Learned estimates of DFT results (not simulated directly):

crystal	symmetry	case	theory	remark	result
Cs2 Np1 O5 Rb1	#71	-	ML-r²SCAN	-	bulk modulus B0 41.9 GPa
Ag3 P1 Se4	#31	P–Se antisite pair, charge: 0	ML-r²SCAN	-	E_f (close antisite pair) 2.81 eV
K3 Pa2 Te6 Tl1	#12	Pa–K antisite pair, charge: 0	ML-r2SCAN+rVV10	-	E_f (close antisite pair) 1.22 eV
ScZn on AlN(10-10)	-	-	ML-r²SCAN	-	interface energy per unit area 1.07 J/m2
Al1 In1 Nb1 Se5	#186	-	ML-r2SCAN+rVV10	-	estimated band gap 0.00 eV
amorphous La16Ti13.8Lu7.4O62.8	-	-	ML-r2SCAN with HSE06's shift	a learned potential made the glass; this method failed a lab check	estimated Tauc gap 4.57 eV
Sr0.5Pb0.5HfO3/Y0.5Bi0.5Sc0.25In0.75O3 on KTaO3(001)	-	-	an ML model of a dielectric-dependent hybrid with spin–orbit coupling	this method failed a lab check	conduction-band edge of Y0.5Bi0.5Sc0.25In0.75O3 above that of Sr0.5Pb0.5HfO3 0.54 eV
WMo2N	Immm	Mo and W on each other's sites, charge: 0	ML-r²SCAN	-	E_f (close antisite pair) -0.12 eV
K2 Pd2 Sn1	#166	-	ML-r2SCAN+rVV10	-	formation energy from the elements -0.26 eV per atom
ZnCdSe (Zn fraction 0.6875)/Hg0.6875Zn0.3125S0.75Se0.25 heterojunction on a (001) Si substrate	-	-	ML-HSE06 with spin–orbit coupling	this method failed a lab check	valence-band edge of Zn0.6875Cd0.3125Se above that of Hg0.6875Zn0.3125S0.75Se0.25 -0.01 eV
largely disordered NbPt gate electrode on a-HfO2	-	-	ML-r²SCAN	a learned potential made the glass; this method failed a lab check	eWF 4.11 eV
Cl1 H2 Lu1 O2	#62	-	ML-r²SCAN	-	electron effective mass m* 1.06 m_e
Al2 Au3 P4	#12	-	ML-r2SCAN+rVV10	-	formation energy from the elements -0.24 eV per atom
As2 Ca3 Sb4 Zn6	#139	(001) face	ML-r²SCAN	-	γ_surf 0.40 J/m2
Sr10As20Pt15Rh3Se2	P-6	-	ML-r²SCAN	-	plasma frequency ωp 2.46 eV
As1 O5 W1	#9	-	ML-r2SCAN+U and HSE06	-	high-frequency dielectric constant 4.04